Estimated by a model fitted to DFT

formula	space group	case	functional	remark	result
bromellite (BeO)	-	Li-C pair (Li(Be)–C(Be))	ML-DFT-HSE06	shallow levels aren't counted	(3-/5-) charge transition level above the VBM 9.23 eV
rutile SnO2	P42/mnm	Co-S pair (Co(i)–S(O))	ML-estimated DFT-HSE06	-	pairing energy for S(O)^0 + Co(i)^+ ⇌ (S(O)-Co(i))^+ (energy cost of separating the pair) 0.13 eV
SiC	F-43m	O diffusing interstitially, 3C, q=-2	estimated DFT-HSE06	-	migration barrier 3 eV
zinc-blende SiGe	F-43m	As on Ge's site next to F on Si's site, an ordered alloy	ML-estimated DFT-HSE06	shallow levels aren't counted	(+/0) charge transition level above the VBM 0.35 eV
wurtzite GaN	P63mc	Cl-P pair (Cl(i)–P(Ga))	ML-DFT-HSE06	shallow levels aren't counted	(3+/2+) charge transition level below the CBM 1.96 eV
zincite (ZnO)	-	Y-Sn pair (Y(Zn)–Sn(Zn))	surrogate DFT-HSE06	-	pairing energy for neutral pair from neutral constituents (energy cost of separating the pair) -0.03 eV
zincblende InP	-	Mn-B pair (Mn(In)–B(In))	surrogate DFT-HSE06	-	pairing energy for neutral pair from neutral constituents (energy cost of separating the pair) 0.02 eV
ordered Hf0.5Zr0.5O2	Pc	Si-Fe pair (Si(Zr)–Fe(Zr)), chemically ordered alloy	estimated DFT-HSE06	-	pairing energy for Fermi level in the middle of the gap (energy cost of separating the pair) 0.24 eV
GeO2	P42/mnm	vacancy-mediated Cu diffusion on the Ge sublattice, rutile, q=-6	ML-estimated DFT-r2SCAN	-	migration barrier 2.32 eV
TiO2	P42/mnm	I migration by the interstitial mechanism, rutile, charge +1	surrogate DFT-r2SCAN	-	migration barrier 1.09 eV
La2O3	P-3m1	Co diffusing interstitially, hexagonal, q=+2	estimated DFT-HSE06	-	migration barrier 0.9 eV
Si-I	-	Li-Cl pair (Li(i)–Cl(i))	ML-DFT-HSE06	-	pairing energy for neutral pair from neutral constituents (energy cost of separating the pair) 0.68 eV
Si2N2O	Cmc21	Sn on Si's site next to a vacancy of Si	ML-DFT-HSE06	shallow levels aren't counted	acceptor ionization energy (0/-) 2.75 eV
sapphire (Al2O3)	-	La-I pair (La(Al)–I(O))	ML-estimated DFT-HSE06	shallow levels aren't counted	(4+/3+) charge transition level above the VBM 0.19 eV
Pt	Fm-3m	He migration by the interstitial mechanism, fcc	ML-DFT-r2SCAN	-	migration barrier 0.66 eV
baddeleyite-type HfO2	-	H-As pair (H(i)–As(O))	ML-estimated DFT-HSE06	shallow levels aren't counted	(2+/0) charge transition level above the VBM 2.19 eV
alpha-quartz SiO2	P3221	K-Zn pair (K(i)–Zn(Si))	ML-estimated DFT-HSE06	shallow levels aren't counted	(0/-) charge transition level below the CBM 5.94 eV
cubic Sc2O3	-	N-Sn pair (N(i)–Sn(Sc))	surrogate DFT-HSE06	-	pairing energy for Fermi level at the conduction band minimum (energy cost of separating the pair) -0.1 eV
β-Si3N4	P63/m	interstitial Na next to interstitial vanadium (V, which isn't a vacancy)	ML-DFT-HSE06	shallow levels aren't counted	(3+/2+) charge transition level above the VBM 1.58 eV
rhombohedral LaAlO3	R-3c	In on Al's site next to Se on O's site	estimated DFT-HSE06	-	pairing energy for neutral pair from neutral constituents (energy cost of separating the pair) 0.12 eV
α-SnO	P4/nmm	C on Sn's site next to Y on Sn's site	surrogate DFT-HSE06	-	pairing energy for C(Sn)^0 + Y(Sn)^+ ⇌ (C(Sn)-Y(Sn))^+ (energy cost of separating the pair) 0.55 eV
zincblende GaAs	-	Mn-Se pair (Mn(i)–Se(As))	estimated DFT-HSE06	-	pairing energy for Se(As)^+ + Mn(i)^0 ⇌ (Se(As)-Mn(i))^+ (energy cost of separating the pair) 0.1 eV
cuprite (Cu2O)	-	Li-Cl pair (Li(Cu)–Cl(O))	estimated DFT-HSE06	shallow levels aren't counted	(+/-) charge transition level above the VBM 1.36 eV
β-Ga2O3	C2/m	Ag on Ga's site next to Ca on Ga's site	ML-estimated DFT-HSE06	shallow levels aren't counted	(+/0) charge transition level above the VBM 0.59 eV
Ge-I	-	O-Ga pair (O(i)–Ga(Ge))	ML-DFT-HSE06	-	pairing energy for Ga(Ge)^- + O(i)^0 ⇌ (Ga(Ge)-O(i))^- (energy cost of separating the pair) 0.12 eV
zincblende BN	-	vacancy-Ag pair (V(N)–Ag(B))	ML-predicted DFT-HSE06	-	pairing energy for Ag(B)^0 + V(N)^+ ⇌ (Ag(B)-V(N))^+ (energy cost of separating the pair) 4.8 eV
zincblende ZnTe	-	Si-Re pair (Si(Zn)–Re(Zn))	surrogate DFT-HSE06	shallow levels aren't counted	(+/0) charge transition level above the VBM 1.28 eV
CaF2	Fm-3m	Pd diffusing interstitially, fluorite-type, q=0	estimated DFT-HSE06	-	migration barrier 0.86 eV
m-ZrO2	-	H-Ba pair (H(i)–Ba(Zr))	ML-DFT-HSE06	-	pairing energy for Ba(Zr)^0 + H(i)^+ ⇌ (Ba(Zr)-H(i))^+ (energy cost of separating the pair) 0.43 eV
zinc-blende GaP	F-43m	vacancy of Ga next to interstitial Be	ML-predicted DFT-HSE06	-	pairing energy for neutral pair from neutral constituents (energy cost of separating the pair) 4.33 eV
GaSb	F-43m	Ti migration by the interstitial mechanism, zinc-blende, charge +1	estimated DFT-r2SCAN	-	migration barrier 1.26 eV
In2O3	Ia-3	Mo diffusing interstitially, bixbyite, q=+3	surrogate DFT-HSE06	-	migration barrier 1.79 eV